Properties predicted by machine learning for materials that may not exist:

When an O_N center in MgCN2 (R-3m) is calculated with ML-r2SCAN with HSE06 band edges (remark: further charges may be stable), the transition level above valence band (0/-1) is 3.3 eV. We ran ML-r2SCAN+rVV10 with HSE06 band edges on Immm Rb2PtS2(001) on P21/c ZnAs2(100) and found that its valence offset (film less substrate) is -0.2 eV. We ran ML-HSE on a Pt_Nd center in PtMgNd2O6 (P21/c) (remark: further charges may be stable; 4f levels left out) and found that its transition level above valence band (0/-1) is 1.5 eV. When Sn4Se4Br (P-3m1) is calculated with ML-r2SCAN+rVV10, the bulk modulus is 33 GPa. When AlGaMgTe2Se2 (C2) is calculated with ML-r²SCAN, the electronic permittivity by r2SCAN is 6.2. We ran ML-r2SCAN+rVV10 on Bi2NiTe4Se4 (R3m) and found that its predicted band gap is 0.0 eV. When a V_N[0] center in Si28C3N (I-43m) (N-rich) is calculated with ML-r²SCAN, the formation energy is 2.5 eV. When K2Cd3GeAs4 (Cm) is calculated with ML-HSE, the predicted band gap is 0.0 eV.